# A fitted model's guesses (not simulated directly)

At the ML-r2SCAN meta-GGA level, Ti4AlCO2 (space group P63/mmc) shows an energy of formation of -1.8 eV/atom.

At the ML-r²SCAN+U level, monoclinic Ti2Mn4NiTeO14 (space group P2/c, monoclinic) shows an energy of formation of -2.1 eV/atom.

According to ML-r2SCAN meta-GGA, La2Fe5Zn5 (space group Pmmm) has an energy of formation of -0.1 eV/atom.

According to ML-r2SCAN meta-GGA, tetragonal CuYBi2 (space group P4/nmm, tetragonal) has an energy of formation of -0.5 eV/atom.

At the ML-r2SCAN meta-GGA level, rhombohedral Zr32Zn7Cu8Pt (space group R3m, rhombohedral) shows an energy of formation of -0.2 eV/atom.

At the ML-r2SCAN meta-GGA level, cubic Cu4GeO4 (space group P-43m, cubic) shows an energy of formation of -0.8 eV/atom.

According to ML-r2SCAN meta-GGA, tetragonal HfFe3Mo4Ir9 (space group I4/mmm, tetragonal) has an energy of formation of -0.3 eV/atom.

According to ML-r2SCAN meta-GGA, Y3ON (space group R-3) has an energy of formation of -2.0 eV/atom.